Estimates for ideal, clean interfaces

| Formula | Theory | Remark | Work of separation [J/m²] |
|---|---|---|---|
| Fm-3m NbC(100) on Pnma CaSnO3(001) | surrogate r2SCAN+rVV10 | this method failed a lab check: work of separation | 1.83 |
| Hf₅Al₃N(10-10) [P6₃/mcm]/Co₂MnSi(110) [Fm-3m] interface | surrogate r2SCAN+rVV10 | - | 3.87 |
| CuMnAs(001) [P4/nmm]/Ir₃Ge₇(100) [Im-3m] interface | surrogate r2SCAN+rVV10 | - | 2.63 |
| titanium diboride (10-12) [P6/mmm]/tungsten diboride (0001) [P6₃/mmc] interface | surrogate r2SCAN+rVV10 | - | 5.22 |